Approximate values from a learned model for real and hypothetical materials

We ran ML-HSE06 + SOC on Si₀.₄₆₈₇₅Ge₀.₅₃₁₂₅/Zn₀.₃₇₅Cd₀.₆₂₅S on a (110) Ge substrate (remark: this method failed a lab check) and found that its hole barrier from the first layer into the second is 1.75 eV.
We ran ML-r2SCAN+U on orthorhombic cadmium manganese oxide (Cd₃MnO₄) (space group Pmn2₁) and found that its bulk modulus is 109 GPa.
We ran ML-r2SCAN+rVV10 on monoclinic C₁₃H₁₉NO₅ (space group P2₁) and found that its hole mass is 11.2 m_e.
We ran ML-r2SCAN+rVV10 on amorphous Sc₀.₇Y₀.₃O₀.₆N₀.₆ (remark: a learned potential made the glass) and found that its formation energy is -2.72 eV/atom.
We ran ML-r2SCAN+rVV10 with HSE06 band edges on Pb(111) on ZnF₂(110) and found that its electron barrier is 0.63 eV.
When orthorhombic SiSe₂(110) with a rock-salt LiF(100) overlayer is calculated with ML-r2SCAN+rVV10 with HSE06 band edges, the valence offset (film less substrate) is -3.26 eV.
When β-Al₀.₂₅In₀.₅Ga₁.₂₅O₃/β-Al₀.₅In₀.₅GaO₃ on a (2̄01) β-Al₀.₂₅In₀.₂₅Ga₁.₅O₃ substrate is calculated with an ML model of a dielectric-dependent hybrid + SOC (remark: this method failed a lab check), the electron barrier from the first layer into the second is 0.14 eV.
We ran ML-r2SCAN on the (1 0 1̄) monoclinic Ti-In-Ta compound Ti₃In₂Ta surface (space group P2₁/m) and found that its work function is 4.18 eV.
We ran ML-r2SCAN on the (2 1 1) orthorhombic Sr-Pd-Sn compound Sr₂Pd₅Sn₃ surface (space group Ibam) and found that its work function is 3.68 eV.
When β-Ga2O3/β-Al0.75In0.5Ga0.75O3 on β-Al0.5In0.25Ga1.25O3(010) is calculated with an ML model of a dielectric-dependent hybrid + SOC (remark: this method failed a lab check), the hole barrier from the first layer into the second is -0.04 eV.
When a (2 0 1) slab of orthorhombic titanium tantalum carbide (TiTa₃C₄) (space group Cmmm) is calculated with ML-r2SCAN, the work function is 3.57 eV.
We ran ML-r2SCAN on Cs2Na7Zr6Sc9In2N22 (space group P-31m) and found that its shear modulus is 84 GPa.